Surrogate-model predictions

When the Al_Hf-Be_Hf complex in monoclinic HfO2 in P21/c is calculated with ML-predicted HSE06, the association energy for Al_Hf(-1) + Be_Hf(-2) → Al_Hf–Be_Hf(-3) is -0.03 eV.